These calculated values have been blurred a little, so none is exact.

With the approximate r2SCAN (Ansatz, unrelaxed, k points: 4) functional, the shift of the electron barrier for sample 7 of silicon contacted by amorphous Ti₀.₅₀Si₀.₅₀ with the Si atom at site 4 of plane 2 (adjacent to 1 Ti and 4 Si) replaced by B works out to about 0.07 eV.
Entry for substitutional Se on the Si site (site 1, 3 Ge and 1 Si neighbors) in the film of an amorphous Ti₀.₅₀(Si,Ge)0.50 contact on Si₀.₅Ge₀.₅ (wide sample 6): approximate HSE06 + spin-orbit coupling shift of the electron barrier = -0.2 eV.
The short answer is that the approximate HSE06 + spin-orbit coupling shift of the electron barrier for Sb in a void of the film (site 3, with 2 Ti and 8 Si as neighbours) at a contact of amorphous Ti0.50Si0.50 on Si, sample 6 is 0.22 eV.
Approximate r2SCAN (VASP, relaxed) shift of the electron barrier for sample 4 of silicon contacted by amorphous Co₀.₅₀Si₀.₅₀ with the Si atom at site 3 of plane 1 (adjacent to 3 Co and 2 Si) replaced by Sb: -0.24 eV.
